Rough figures, taken from calculations and perturbed at random

Crystal; Symmetry; Case; Method; Result
monoclinic HfO₂; P2₁/c; complex formed by the oxygen self-interstitial and the oxygen self-interstitial (Oᵢ–Oᵢ); approximate hybrid DFT (HSE06); pairing energy ((Oᵢ–Oᵢ)•• formed from Oᵢ• + Oᵢ•, isolated defects minus complex) 0.57 eV
wurtzite GaN; -; complex formed by gallium-site aluminum and gallium-site germanium (AlGa–GeGa); approximate hybrid DFT (HSE06); pairing energy (neutral defects, isolated defects minus complex) -0.29 eV